MoSi2(001) [I4/mmm] on a Ca3WO6(010) [P2_1/c] substrate; ML-r2SCAN+rVV10 with HSE06 band edges (remark: this method failed a lab check); Schottky barrier to the conduction band: 0.4 eV
Pb2InBr5 [I4/mcm]; ML-r2SCAN and r2SCAN+rVV10; electronic contribution to the dielectric constant: 5.7
SrGe2Te3 [P3m1]; ML-r2SCAN+rVV10; bulk modulus B: 38 GPa
Zr5Si3 [P63/mcm]; ML-DFT-r2SCAN (remark: without LO-TO splitting); highest-frequency Γ mode without LO–TO splitting: 372 cm⁻¹
ordered Ba0.5Ca0.5F2 [P2/c]; ML-r2SCAN+rVV10; CBM effective mass: 0.6 m_0
Al4Si3Te13Se3 [C2/m]; ML-DFT-r2SCAN; electronic dielectric permittivity εel (r2SCAN meta-GGA): 8
Sr2NBr(10-14) [R-3m]/SrSe(100) [Fm-3m] stack; ML-r2SCAN+rVV10 with HSE06 band edges; VBM of Sr2NBr relative to SrSe: 0.7 eV
CaCO3(10-14) [R-3c]/MgB4(001) [Pnma] stack; ML-r2SCAN+rVV10 with HSE06 band edges; VBM of CaCO3 relative to MgB4: -4.3 eV